Machine-learned estimates follow: all values approximate what the named method would give, and none is a calculation or measurement. Some random noise has been added.

[ML-estimated r2SCAN meta-GGA] The relaxed film-substrate work of separation for Li (110) in contact with Nb-terminated aluminium diboride-type NbB$_{2}$ (0001) across an interface containing a sheet density of 8.4e14 H atoms per cm² (remark: not checked against measurements) is 1.8 J/m^2.
Property: relaxed separation work; system: a film of Cr (110) on TaN (001) (rock salt type) with 10.4 atoms/nm² of C at the interface (remark: not checked against measurements); ML-estimated r2SCAN meta-GGA value: 3.51 J/m^2.
This section concerns the Al (001)/rhenium diboride-type ReB$_{2}$ (10$\bar{1}$0) junction incorporating 9.3 atoms of O per square nanometre (remark: not checked against measurements), whose film-substrate work of separation (including relaxation, with the impurity remaining on the surface where it is more stable) in ML-estimated r2SCAN meta-GGA is 2.0 J/m^2.
For Pt (111) in contact with wurtzite-type ZnO (10$\bar{1}$0) across an interface containing 1/2 ML of F (remark: not checked against measurements), the ML-estimated r2SCAN meta-GGA work of separation after relaxation is 0.9 J/m^2.
Based on ML-estimated r2SCAN meta-GGA, the work of separation after relaxation for the Ir (111)/fluorite-type CeO$_{2}$ (111) interface after the addition of 5.6e14 Cl atoms per square centimetre (remark: not checked against measurements) is estimated at 0.1 J/m^2.
